Within ML-DFT (r2SCAN), a (011) slab of orthorhombic Zr₃Ge₂Tl₉ (Immm, orthorhombic) is found to have a vacuum work function of 3.87 eV.
A dilute Se solute in Ti (P6/mmm) was studied in ML-DFT (r2SCAN), where its heat of solution with respect to the pure elemental solute equals -1.24 eV.